Estimates for ideal, clean interfaces

ScNi2(100) [Fd-3m] on a K2SnCl6(110) [Fm-3m] substrate; ML-estimated r²SCAN+rVV10 (remark: this method failed a lab check: work of separation); separation work: 1.62 J/m2
I-42d SiO2(110) on P2/c LuTaO4(010); ML-estimated r²SCAN+rVV10; separation work: 2.2 J/m2
F-43m BN(110) on Pnma Ba3GeO(010); ML-estimated r²SCAN+rVV10; separation work: 0.85 J/m2
Fm-3m Rh(100) on Fd-3m Si(111); ML-estimated r²SCAN+rVV10 (remark: this method failed a lab check: work of separation); separation work: 4.78 J/m2